Learned estimates of DFT results for real and hypothetical materials.

With ML-DFT-r2SCAN, we obtain for CaLaN4 (space group P4/mmm) (remark: without LO-TO splitting) a highest phonon wavenumber at q = 0 (without LO–TO splitting) of 1620 cm⁻¹.

With ML-DFT-r2SCAN, we obtain for Mn4PdGe3 (space group Cm, No. 8) a ħω_p of 2.71 eV.